Estimates from a network trained on simulations (not calculations).

When amorphous Zr₀.₄₈Ca₀.₄Ti₀.₁₂ is calculated with ML-r2SCAN meta-GGA (remark: a learned potential made the glass), the energy of formation from the elements is 0.26 eV per atom.
We ran ML-r²SCAN+rVV10 on amorphous Se₀.₇₃Hf₀.₂Te₀.₀₇ (remark: a learned potential made the glass) and found that its energy of formation from the elements is -0.73 eV per atom.
When amorphous Si87Ca13 oxynitride with 6% N is calculated with ML-r²SCAN+rVV10 (remark: a learned potential made the glass), the energy of formation from the elements is -2.87 eV per atom.
We ran ML-r2SCAN meta-GGA on amorphous Co₀.₅₄Hf₀.₄₆ (remark: a learned potential made the glass) and found that its energy of formation from the elements is -0.15 eV per atom.